## InSbS4 (Imma)
ML-r2SCAN results
highest polar longitudinal frequency: 360 cm-1

## calcium nickel molybdenum oxide Ca3Ni2Mo13O38 (Ibam)
ML-r²SCAN+U results
highest polar longitudinal frequency: 896 cm-1

## K2BaSiTe4 (P-421c)
ML-r²SCAN+rVV10 and r²SCAN results
highest polar longitudinal frequency: 346 cm-1

## potassium yttrium mercury selenide KYHgSe3 (Cmcm)
ML-r²SCAN+rVV10 and PBEsol+U results
highest polar longitudinal frequency: 221 cm-1

## C6H6AgBrO4 (Cmcm)
ML-r²SCAN and r²SCAN+rVV10 results
highest polar longitudinal frequency: 3393 cm-1

## strontium rhodium oxide Sr3Rh2O9 (R-3c)
ML-r2SCAN results
highest polar longitudinal frequency: 739 cm-1

## zirconium titanium lead oxide Zr2Ti3PbO12 (P-1)
ML-r2SCAN results
highest polar longitudinal frequency: 824 cm-1

## francium magnesium cadmium antimonide Fr4Mg2CdSb6 (Cmcm)
ML-r²SCAN+rVV10 and r²SCAN results
highest polar longitudinal frequency: 264 cm-1